Machine-learning estimates, not calculations

monoclinic HfO2, nearest-neighbour configuration of a single Br atom replacing O and one Ta atom in place of a host Hf atom by surrogate HSE06 -> association energy for Br_O(+3) + Ta_Hf(+1) → Br_O–Ta_Hf(+4) -0.64 eV
wurtzite BeO, Nb_Be-V_O pair by ML-predicted HSE06 (remark: shallow levels aren't counted) -> transition level above valence band (+1/0) 5.97 eV
Cu2O (space group Pn-3m), Fe at a Cu site next to Ta in place of one Cu atom by ML-predicted HSE06 (remark: shallow levels aren't counted) -> +2/+1 thermodynamic level (from VBM) 0.92 eV
SiC, substitutional Cu on the Si sublattice diffusing with a Si vacancy in charge state +1, 4H by estimated HSE06 -> migration barrier 4.46 eV
zinc-blende GaSb, vacancy-assisted Sn on Ga sites (with V_Ga) carrying total charge 0 by ML-r2SCAN -> rate-limiting migration barrier 1.73 eV
diamond cubic Si (space group Fd-3m), O_Si-Sb_Si pair by ML-predicted HSE06 (remark: shallow levels aren't counted) -> 0/-1 thermodynamic level (from VBM) 1.1 eV
monoclinic ZrO2 (space group P21/c), C at a site normally held by O paired with Cd on the Zr sublattice at nearest-neighbour distance by ML-HSE06 -> binding energy in the neutral charge state 5.49 eV
zinc-blende AlAs (space group F-43m), W_Al-Be_i pair by ML-predicted HSE06 -> pair binding energy for a Fermi level at mid-gap 0.61 eV
zircon-type HfSiO4, nearest-neighbor pair of phosphorus substituting for silicon and beryllium replacing a hafnium atom by ML-estimated HSE06 -> equilibrium binding energy at the valence band's top -0.02 eV
zinc-blende InP (space group F-43m), single Lu atom replacing In in the first coordination shell of F occupying one P site by ML-predicted HSE06 -> binding energy with pair and constituents neutral 0.67 eV
diamond, interstitial C beside In substituting for C by estimated HSE06 -> binding energy at E_F = mid-gap 2.05 eV
wurtzite ZnO (space group P63mc), As_O-Sr_Zn pair by ML-predicted HSE06 (remark: shallow levels aren't counted) -> position of the 0/-1 level above the VBM 1.78 eV
wurtzite GaN, B at a site normally held by Ga paired with interstitial Ni at nearest-neighbour distance by estimated HSE06 -> binding energy (positive if they attract) (Fermi level at the valence band's top) 0.99 eV
HfZrO4 (space group Pc), Fe substituting for Hf as a nearest neighbour of the Al_Hf substitutional defect, an ordered alloy by estimated HSE06 -> fixed-charge binding energy for Al_Hf(0) + Fe_Hf(0) → Al_Hf–Fe_Hf(0) 0.53 eV
β-Ga2O3, Ge substituting for Ga paired with W occupying one Ga site at nearest-neighbour distance by ML-HSE06 -> complex binding energy, Ge_Ga(+1) + W_Ga(+1) → Ge_Ga–W_Ga(+2) -0.37 eV
wurtzite AlN, Fe substituting for Al paired with an Y atom occupying an Al site by surrogate HSE06 (remark: shallow levels aren't counted) -> ε(+1/0) − E_V 0.55 eV
B1 MgO, substitutional S on the O sublattice paired with interstitial F by ML-predicted HSE06 (remark: shallow levels aren't counted) -> +2/+1 thermodynamic level (from VBM) 0.87 eV
ordered crystalline indium gallium zinc oxide, interstitial vanadium diffusion, triply positive by ML-r2SCAN -> migration barrier 1.09 eV
hexagonal GeO2, Sn-on-Ge substitution in the first coordination shell of the N-on-O substitution by surrogate HSE06 -> defect-pair binding energy for N_O(+2) + Sn_Ge(0) → N_O–Sn_Ge(+2) 0.35 eV
ZnSe, P(i)(-1), zinc-blende by ML-predicted r2SCAN -> rate-limiting migration barrier 0.89 eV
Si2N2O (space group Cmc21), interstitial K beside As replacing a N atom by ML-estimated HSE06 (remark: shallow levels aren't counted) -> ε(+1/-1) − E_V 4.96 eV
tetragonal SrTiO3 (space group I4/mcm), Mg_Ti substitution next to substitutional N on the O sublattice by surrogate HSE06 (remark: shallow levels aren't counted) -> transition level above valence band (0/-3) 1.81 eV
zinc-blende GaAs, complex of the H interstitial and an extra H atom between lattice sites at nearest-neighbour separation by ML-predicted HSE06 -> binding energy (positive if they attract) (Fermi level at the conduction band's bottom) 1.01 eV
Si3N4 (space group P63/m), migration of interstitial Zn, β-phase, charge +2 by surrogate HSE06 -> kinetic barrier to long-range diffusion 0.07 eV
α-Al2O3, 1NN complex of substitutional Ti on the Al site with an extra Na atom between lattice sites by surrogate HSE06 (remark: shallow levels aren't counted) -> +2/+1 level, VBM-referenced 3.59 eV
SiO2, interstitially diffusing B with charge +1, α-quartz by surrogate r2SCAN -> migration barrier 1.69 eV
hexagonal La2O3, Y on La's site next to Zn on La's site by ML-estimated HSE06 (remark: shallow levels aren't counted) -> E_C − ε(-1/-3) 0.47 eV
bixbyite In2O3 (space group Ia-3), sulfur in place of one oxygen atom next to a missing oxygen atom by ML-estimated HSE06 (remark: shallow levels aren't counted) -> distance of the +8/+4 level below the conduction band 2.37 eV
fluorite CeO2, single Ti atom replacing Ce adjacent to a vacancy on the Ce sublattice by ML-estimated HSE06 -> energy lowering upon pairing, Ti_Ce(0) + v_Ce(+1) → Ti_Ce–v_Ce(+1) 0.68 eV
bulk 2H-WS2, Nb replacing a W atom beside a Lu atom occupying a W site by surrogate HSE06 -> Fermi-level-dependent binding energy at the conduction band's bottom -0.64 eV
zinc-blende GaP (space group F-43m), Ge_Ga-V_Ga pair by ML-estimated HSE06 (remark: shallow levels aren't counted) -> energy of the 0/-1 transition above the valence band top 0.51 eV
2H-WSe2 (space group P63/mmc), first-neighbour pair formed by substitutional In on the W site and the N interstitial by surrogate HSE06 -> E_B (neutral) 1.91 eV